A fitted model's guesses for known or invented materials (not calculations):

Task: estimate the ML-HSE06 with spin-orbit coupling result for BaMgCdSb2 (Fddd).
Answer: predicted bandgap energy 0.61 eV

Task: estimate the ML-HSE06 hybrid DFT result for orthorhombic Sn$_{2}$MgSr$_{4}$BaSe$_{10}$ (Cmc2$_{1}$).
Answer: predicted bandgap energy 1.86 eV

Q: What does ML-HSE06 hybrid DFT give for rhombohedral Ti$_{2}$SrRaO$_{6}$ (R3m)?
A: The predicted bandgap energy is 3.67 eV.

Q: What does ML-DD-r2SCANH give for Na2Ge2O5 (P21/c)?
A: The predicted bandgap energy is 7.12 eV.

Q: What does ML-HSE06 hybrid DFT give for Li₂CuRuF₈ (No. 65)?
A: The predicted bandgap energy is 2.68 eV.

Q: What does ML-HSE06 hybrid DFT give for AgInSnSe4 (Imma)?
A: The predicted bandgap energy is 0.47 eV.

Task: estimate the ML-HSE06 hybrid DFT result for TbGeSe3 (P21/c) (remark: 4f levels left out).
Answer: predicted bandgap energy 2.15 eV

Task: estimate the ML-HSE06 hybrid DFT result for monoclinic BiBaBS$_{4}$ (P2$_{1}$/m).
Answer: predicted bandgap energy 2.43 eV